Estimates, from a fitted model

For each compound: ML-estimated band gap [eV]; ML-estimated electronic permittivity; ML-estimated shear modulus [GPa]
Sn3MgK2Se8, 1.9 5.5 10.2
Cs2MnSe2O6, 4.1 3.2 18.9
Na2InGaSiS6, 3.4 4.3 13.6
Na2LiIn3Se6, 2.5 6.2 19.3
Pd2Eu3Na6Cs7Cl26, 2.2 2.8 8.9